Estimates from a network trained on simulations for real and hypothetical materials (not calculations).

At the ML-r²SCAN with HSE06's shift level, amorphous gallium-selenium-sulfur (35 at.% Ga, 18 at.% Se and 47 at.% S) (remark: a learned potential made the glass; this method failed a lab check) shows an estimated Tauc band gap of 2.32 eV.